Estimates from a network trained on simulations for real and hypothetical materials.

With ML-r2SCAN, we obtain for a (312)-oriented InNb6Ti surface (space group Pm-3) a surface formation energy of 2.2 J/m². Calculations on a (311)-oriented Mg6N16Zr9 surface (space group C2/m) with ML-r2SCAN yield an E_vac − E_VBM of 4.2 eV. Calculations on a (10-10)-oriented CaMg3Nd5 surface (space group P6_3/mcm) with ML-r2SCAN yield a vacuum work function of 3.2 eV. Calculations on the (0001) surface of MgNi2Sn2 (space group P-3m1) with ML-r2SCAN yield a vacuum work function of 4.6 eV. Calculations on an In0.5625Al0.4375As0.875P0.125/Hg0.125Mg0.875S0.625Te0.375 heterostructure, strained to InP (001) with ML-HSE06 + spin-orbit coupling (remark: this method failed a lab check) yield a hole barrier from In0.5625Al0.4375As0.875P0.125 into Hg0.125Mg0.875S0.625Te0.375 of 0.5 eV. With ML-r2SCAN, we obtain for amorphous Cu0.47Y0.4Mg0.13 (remark: a learned potential made the glass) a formation energy of -0.1 eV per atom. Calculations on Mn5Sn5As2P3S20 (space group R-3m) with ML-r2SCAN+U yield a modulus of rigidity of 20 GPa. Calculations on Ca15Cd16O16OsSe16 (space group P1) with ML-r2SCAN yield a modulus of rigidity of 27 GPa. With ML-r2SCAN+rVV10, we obtain for a (401)-oriented ordered Ba1.5Sr0.5Cu surface (space group C2/m) a surface formation energy of 0.4 J/m². Calculations on Al9Au2Ca (space group I4_1/amd) with ML-r2SCAN yield an ωp of 4.1 eV. With ML-HSE06, we obtain for Br8Ge3H4MgRb4 (space group R3m) an estimated band gap of 2.3 eV. Calculations on Ge4In8Li3Pt3 (space group Cmmm) with ML-r2SCAN yield a bulk resistivity at room temperature of 35 uOhm cm. With ML-r2SCAN+rVV10, we obtain for Fm-3m BaO(100) on R-3m Sb2Te3(0001) (remark: this method failed a lab check) a W_sep of 0.3 J/m². With ML-r2SCAN+rVV10, we obtain for PRhSr2 (space group R3m) a bulk elastic modulus of 32 GPa. Calculations on amorphous Hf0.46La0.21Y0.17Al0.16O1.73 with ML-r2SCAN (remark: a learned potential made the glass) yield a low-frequency dielectric constant of 19. Calculations on CuAu(101) on Al2O3(11−20) (corundum structure) with ML-r2SCAN+rVV10 (remark: this method failed a lab check) yield a W_sep of 1.0 J/m².